Within ML-r2SCAN+rVV10, a-Si0.92Ca0.08O1.698N0.148 (remark: a learned potential made the glass) is found to have a per-atom formation energy of -2.81 eV per atom.